Estimates from a network trained on simulations:

Task: estimate the ML-r²SCAN result for WMnPd6 in P4mm, tetragonal.
Answer: absorptive part of the interband relative permittivity at 5 eV 6.5

Q: What does ML-r²SCAN give for Rh2Fe3Pt4 in C2/m?
A: The spin polarisation of the current is 45 %.

Q: What does ML-r²SCAN give for YInF6 in R-3, rhombohedral?
A: The energy of the next conduction band above the lowest one is 2.8 eV.

Q: What does ML-r²SCAN give for Sr2TiZnSb2O8 in C2?
A: The r2SCAN band gap without spin-orbit coupling is 2.6 eV.

Q: What does ML-r²SCAN shifted to the HSE06 gap give for Rb2CaOsO6 in R-3, rhombohedral?
A: The maximum theoretical PV efficiency for a 0.5-micrometer-thick absorber (direct absorption only) is 11 %.

Q: What does ML-r²SCAN give for GeGa4O7 in P2/c, monoclinic?
A: The calculated density is 5.0 g/cc.

Task: estimate the ML-r²SCAN result for BaCu3AlS4 in P21/m.
Answer: volume per atom 20 Å3/atom

Task: estimate the ML-r²SCAN result for Nb2CoAl in P4/mmm, tetragonal.
Answer: absorptive part of the interband relative permittivity at 0.75 eV 51

Task: estimate the ML-r²SCAN result for MgAu4Co5 in P4/mmm, tetragonal.
Answer: total DOS at the Fermi energy 0.53 per eV per atom

Q: What does ML-r²SCAN give for Cs2KAl3F12 in R-3m, rhombohedral?
A: The valence-band hole effective mass within the ab plane is 19 mₑ.

Task: estimate the ML-r²SCAN shifted to the HSE06 gap result for Cs6NpO6 in R-3, rhombohedral.
Answer: maximum theoretical PV efficiency for a 0.5-micrometer-thick absorber (direct absorption only) 0 %

Q: What does ML-r²SCAN give for AgNiAsO4 in R-3, rhombohedral?
A: The cohesive energy per atom is 4.2 eV per atom.

Q: What does ML-r²SCAN give for Mg10Al5Zn5Ni12Ir8 in P-3m1, trigonal?
A: The plasmonic quality factor −ε1/ε2 at 633 nm is 0.5.

Q: What does ML-r²SCAN give for Ti2NiPdSn2 in Pm, monoclinic?
A: The linear pressure coefficient of Eg is 2 meV/GPa.

Q: What does ML-r²SCAN give for PbLi3S4 in Cmmm, orthorhombic?
A: The absorptive part of the interband relative permittivity at 0.75 eV is 5.

Task: estimate the ML-r²SCAN shifted to the HSE06 gap result for SrYLiS3 in Cmcm, orthorhombic.
Answer: direct-transition absorption onset at α = 1 × 10⁴ cm⁻¹ 3.6 eV